Every entry in this file is a machine-learned estimate of what the listed functional would return, not a calculated or measured result. Some random noise has been added.

System: the Ba(110)/Ta₂C(011̄1) interface with 2.00 ML of chlorine (remark: this method has passed no lab check, and failed one on pairs that react); functional: ML-estimated r²SCAN+rVV10; relaxed work of separation (impurity left on the energetically preferred surface): 0.5 J m-2.
For the (Nb(i)–Y(W)) defect complex in 2H-WS2 (P63/mmc, no. 194), the binding energy (positive if they attract) (between neutral defects) expected from ML-estimated hybrid DFT (HSE06) is about 1.91 eV.
With exchange and correlation described by ML-estimated hybrid DFT (HSE06), the pair binding energy for neutral pair from neutral constituents (> 0 is attractive) for Zn on Ga's site next to interstitial Nb in zinc-blende GaP (F-43m) is 2.19 eV.
Our ML-estimated r²SCAN+rVV10 estimate of the relaxed work of separation for Rh(111) on PtSi(011) with 3.9 sulfur atoms per square nanometre trapped beneath the film (remark: this method has passed no lab check, and failed one on pairs that react) is 2.1 J m-2.
With ML-estimated hybrid DFT (HSE06), the binding energy (positive if they attract) (between neutral defects) for a complex of interstitial Fe and a Zr-for-Mo substitution in 2H-moly disulfide is about 1.86 eV.
As for an interstitial zinc atom at the BeAu/Si(111) interface (remark: an idealized interface), the bulk-to-interface segregation energy with ML-estimated DFT (r2SCAN) comes out at about -1.1 eV.
